{"formula": "Cu2CoGe", "sg": "Imm2", "case": "Cu migration by the vacancy mechanism, path: the easiest", "xc": "ML-r²SCAN on a learned potential's paths", "migration barrier [eV]": 0.6}
{"formula": "Al3O3(PO4)", "sg": "R3m", "case": "V_Al migration, ion charge: 3, path: the easiest", "xc": "ML-HSE06 on a learned potential's paths", "migration barrier [eV]": 1.4}
{"formula": "calcium strontium arsenide (CaSrAs)", "sg": "P6_3/mmc", "case": "V_Ca migration, path: the easiest", "xc": "ML-r²SCAN on a learned potential's paths", "migration barrier [eV]": 0.9}
{"formula": "FePt6Au", "sg": "P4/mmm", "case": "Fe migration by the interstitial mechanism, path: the easiest", "xc": "ML-r²SCAN on a learned potential's paths", "migration barrier [eV]": 1.1}
{"formula": "samarium disilicate (Sm2Si2O7)", "sg": "P2_1/c", "case": "V_Sm migration, ion charge: 3, path: the easiest", "xc": "ML-HSE06 on a learned potential's paths", "migration barrier [eV]": 1.9}
{"formula": "Ca5(PO4)3F", "sg": "P63/m", "case": "F migration by the vacancy mechanism, charge: -1, path: the easiest", "xc": "ML-HSE06 on a learned potential's paths", "migration barrier [eV]": 0.5}
{"formula": "tantalum germanide (Ta3Ge)", "sg": "Pm-3n", "case": "V_Ta migration, path: the easiest", "xc": "ML-r²SCAN on a learned potential's paths", "migration barrier [eV]": 1.0}
{"formula": "Mg2TiRh3 intermetallic", "sg": "P4/mmm", "case": "V_Rh migration, path: the easiest", "xc": "ML-r²SCAN on a learned potential's paths", "migration barrier [eV]": 2.3}
{"formula": "Mg18Cu2SbMo4Ir3", "sg": "P-1", "case": "diffusion of interstitial Mg, path: the easiest", "xc": "ML-r²SCAN on a learned potential's paths", "migration barrier [eV]": 0.3}
{"formula": "gallium titanium oxide (Ga3TiO6)", "sg": "P-1", "case": "V_O migration, ion charge: -2, path: the easiest", "xc": "ML-HSE06 on a learned potential's paths", "migration barrier [eV]": 1.1}
{"formula": "Mg2GeSnN4", "sg": "I-4", "case": "diffusion of interstitial Mg, ion charge: 2, path: the easiest", "xc": "ML-HSE06 on a learned potential's paths", "migration barrier [eV]": 1.6}
{"formula": "K3Bi3TiS8", "sg": "R-3m", "case": "Bi migration by the vacancy mechanism, charge: 2, path: the easiest", "xc": "ML-HSE06 on a learned potential's paths", "migration barrier [eV]": 1.4}
{"formula": "GaAsSe", "sg": "Pnma", "case": "Se migration by the interstitial mechanism, charge: 2, path: the easiest", "xc": "ML-HSE06 on a learned potential's paths", "migration barrier [eV]": 0.5}
{"formula": "indium nickel oxide (InNiO3)", "sg": "Pnma", "case": "V_O migration, path: the easiest", "xc": "ML-r²SCAN+U on a learned potential's paths", "migration barrier [eV]": 0.8}
{"formula": "zinc sulfide (ZnS)", "sg": "F-43m", "case": "V_Zn migration, path: the easiest", "xc": "ML-r²SCAN+rVV10 on a learned potential's paths", "migration barrier [eV]": 1.2}
{"formula": "MgCrO4", "sg": "P21/c", "case": "Mg migration by the vacancy mechanism, charge: 2, path: the easiest", "xc": "ML-r²SCAN on a learned potential's paths", "migration barrier [eV]": 1.4}
{"formula": "Cd3V2O8", "sg": "Pmc21", "case": "O migration by the vacancy mechanism, charge: -2, path: the easiest", "xc": "ML-HSE06 on a learned potential's paths", "migration barrier [eV]": 0.6}
{"formula": "zirconium ruthenium oxide (ZrRu3O8)", "sg": "Immm", "case": "V_O migration, path: the easiest", "xc": "ML-r²SCAN on a learned potential's paths", "migration barrier [eV]": 1.4}
{"formula": "magnesium iridium oxide (Mg3IrO5)", "sg": "Pmn2_1", "case": "V_Mg migration, path: the easiest", "xc": "ML-r²SCAN on a learned potential's paths", "migration barrier [eV]": 1.0}
{"formula": "SrGeO2", "sg": "Cc", "case": "V_Sr migration, ion charge: 2, path: the easiest", "xc": "ML-r²SCAN+rVV10 on a learned potential's paths", "migration barrier [eV]": 1.1}
{"formula": "magnesium hafnate (MgHfO3)", "sg": "R3c", "case": "diffusion of interstitial Mg, ion charge: 2, path: the easiest", "xc": "ML-r²SCAN on a learned potential's paths", "migration barrier [eV]": 2.2}
{"formula": "InSbS3", "sg": "P2/m", "case": "diffusion of interstitial S, path: the easiest", "xc": "ML-HSE06 on a learned potential's paths", "migration barrier [eV]": 0.6}
{"formula": "strontium molybdate (SrMoO4)", "sg": "I4_1/a", "case": "V_Sr migration, ion charge: 2, path: the easiest", "xc": "ML-HSE06 on a learned potential's paths", "migration barrier [eV]": 1.8}
{"formula": "scandium tantalate (ScTaO4)", "sg": "P2/c", "case": "V_O migration, ion charge: -2, path: the easiest", "xc": "ML-HSE06 on a learned potential's paths", "migration barrier [eV]": 1.2}